Approximate values from a learned model for possibly hypothetical materials:

At the ML-HSE06+SOC level, CdInPSe in R3m, rhombohedral shows an effective mass of holes of 0.50 m_e.
At the ML-r2SCAN+rVV10 with HSE06 band edges level, C(0001) (P6₃/mmc)/CaMg₂Sb₂(101̄1) (P3̄m1) (remark: this method failed a lab check) shows an n-SBH of 1.45 eV.
At the ML-r2SCAN+rVV10 with HSE06 band edges level, I41/amd ScVO4(101) on Fd-3m Si(100), fit 3 shows a hole barrier from ScVO₄ into Si of -3.34 eV.
At the ML-r²SCAN level, BiAsO₃ in Pnma, orthorhombic shows an electronic contribution to the dielectric constant of 5.49.
According to ML-HSE06+SOC, the In₀.₈₁₂₅Ga₀.₁₈₇₅As/CdS₀.₃₇₅Se₀.₃₇₅Te₀.₂₅ heterojunction on ZnTe(001) (remark: this method failed a lab check) has a hole barrier from In₀.₈₁₂₅Ga₀.₁₈₇₅As into CdS₀.₃₇₅Se₀.₃₇₅Te₀.₂₅ of 0.58 eV.
At the ML-HSE06+SOC level, the GaAs/Cd₀.₅₆₂₅Mg₀.₄₃₇₅S heterojunction on InP(001) (remark: this method failed a lab check) shows an electron barrier from GaAs into Cd₀.₅₆₂₅Mg₀.₄₃₇₅S of 0.22 eV.
According to ML-r²SCAN, BeAl₂GeN₄ in I4̄, tetragonal has a shear modulus G of 145 GPa.
According to ML-r2SCAN+U, Cd₂FeMoO₆ in P2₁/c, monoclinic has a shear modulus G of 61 GPa.